GaV3Sn4 [Pm-3m], (100) surface
functional: an ML model of the study of adsorption in HSE06 (starting from r2SCAN's structures)
nitrogen adsorption energy calculated with the HSE06 hybrid functional: -0.63 eV